# ML estimates for materials that may not exist (not calculations)

ML-DFT (r2SCAN) run on Zr6TcSnN2 (P-1) finished: interband ε2 (1.5 eV) = 25.3
ML-DFT (r2SCAN) run on Sc2GeSe (P63/mmc) finished: interband ε2 (1.5 eV) = 15.5
ML-DFT (r2SCAN) run on Ta3Be2GaC (P31m) finished: interband ε2 (1.5 eV) = 24.4
ML-DFT (r2SCAN) run on Mn5In2Fe10Rh3 (Cmmm) finished: interband ε2 (1.5 eV) = 27.5
ML-DFT (r2SCAN) run on ordered ScW0.2Mo0.8 (P4/mmm) finished: interband ε2 (1.5 eV) = 21.7
ML-DFT (r2SCAN) run on SrSn3P3SeS (Immm) finished: interband ε2 (1.5 eV) = 5.17
ML-DFT (r2SCAN) run on SmNiSi2 (Cmmm) finished: interband ε2 (1.5 eV) = 16.7
ML-r²SCAN+rVV10 run on Sr7GaNiGePd3 (F-43m) finished: interband ε2 (1.5 eV) = 15.5
ML-DFT (r2SCAN) run on Pt9Zn2Ga (P4/mmm) finished: interband ε2 (1.5 eV) = 26.2
ML-DFT (r2SCAN) run on La2PdAuGe2 (P-6m2) finished: interband ε2 (1.5 eV) = 20.2
ML-r²SCAN+rVV10 run on Sr2IrAl (R3m) finished: interband ε2 (1.5 eV) = 9.6
ML-DFT (r2SCAN) run on YPt2MgGa (I-4m2) finished: interband ε2 (1.5 eV) = 16.6
ML-DFT (r2SCAN) run on Ca5La5Mn8Pt12 (Pmm2) finished: interband ε2 (1.5 eV) = 22.8
ML-DFT (r2SCAN) run on Zr2CoGa (P4/mmm) finished: interband ε2 (1.5 eV) = 26.1
ML-DFT (r2SCAN) run on RhPtAl2 (P4/mmm) finished: interband ε2 (1.5 eV) = 11.8
ML-DFT (r2SCAN) run on La4Pd2Cu3 (P-3m1) finished: interband ε2 (1.5 eV) = 22.0
ML-DFT (r2SCAN) run on Cu2Rh4Al (Cmmm) finished: interband ε2 (1.5 eV) = 39.8
ML-DFT (r2SCAN) run on Gd4HfRu (P21/c) finished: interband ε2 (1.5 eV) = 23.3
ML-DFT (r2SCAN) run on Pt3ZnGa2 (P4/mmm) finished: interband ε2 (1.5 eV) = 11.7
ML-DFT (r2SCAN) run on Y2TiNb (Amm2) finished: interband ε2 (1.5 eV) = 27.9
ML-DFT (r2SCAN) run on LaMg2Ni3 (P6/mmm) finished: interband ε2 (1.5 eV) = 21.7
ML-DFT (r2SCAN) run on Sr7Ca5 (Cmmm) finished: interband ε2 (1.5 eV) = 9.0
ML-DFT (r2SCAN) run on Ba4MgTi3O12 (Im-3m) finished: interband ε2 (1.5 eV) = 0.364
ML-DFT (r2SCAN) run on Mg3RhHg10 (Pmmm) finished: interband ε2 (1.5 eV) = 31.2
ML-DFT (r2SCAN) run on Mg3In7Cu3Pd6 (Imm2) finished: interband ε2 (1.5 eV) = 21.0
ML-DFT (r2SCAN) run on ScVGa5 (P4/mmm) finished: interband ε2 (1.5 eV) = 26.3
ML-DFT (r2SCAN) run on Ca3Ir2Al3 (Cmcm) finished: interband ε2 (1.5 eV) = 17.8
ML-DFT (r2SCAN) run on LaTiGeSi2 (I4mm) finished: interband ε2 (1.5 eV) = 27.0
ML-r²SCAN+rVV10 run on Y6As3PS2 (C2/m) finished: interband ε2 (1.5 eV) = 0.616
ML-DFT (r2SCAN) run on Fe7Co2Sn2 (Imm2) finished: interband ε2 (1.5 eV) = 23.1
ML-DFT (r2SCAN) run on Mg4Ru3Pd (Pmmm) finished: interband ε2 (1.5 eV) = 14.0
ML-DFT (r2SCAN) run on ScRhAu2 (P4/mmm) finished: interband ε2 (1.5 eV) = 41.1